Within ML-r2SCAN+rVV10, rhombohedral Bi2Te2S(0001) covered by cubic V3Sn(111) (remark: this method failed a lab check) is found to have a work of separation W_sep of 2.19 J m⁻².